Compound  Space group  Case  Theory  Phonon thermal conductivity parallel to c [W/(m·K)]
Mg6MnZn2S9  C2/c  at 300 K  ML-r2SCAN+rVV10  4.9
ZnSr2O3  Cmc21, #36  T = 300 K  ML-r2SCAN  5.9
alpha-uranyl dihydroxide  -  T = 300 K  ML-r2SCAN+rVV10  7.4
ScYBa2S5  Cmc21, #36  T = 300 K  ML-r2SCAN+rVV10  1.67
MnTi(GaO3)2  R-3  at 300 K  ML-r2SCAN+U  5.7
GaLa2SbO7  Imma, #74  T = 300 K  ML-r2SCAN+U  3.18
Sr2GaAsSe5  Cmc21  at 300 K  ML-r2SCAN+rVV10  0.85
Zn3SP7  P21/m, #11  T = 300 K  ML-r2SCAN  5.0
SVO4  R32, #155  T = 300 K  ML-r2SCAN+U  4.9
LaCN2Cl  P21/m, #11  T = 300 K  ML-r2SCAN  3.10
Al3BiTe6  P-31m, #162  T = 300 K  ML-r2SCAN+rVV10  0.67
RbSbS2  C2/c, #15  T = 300 K  ML-r2SCAN+rVV10  1.45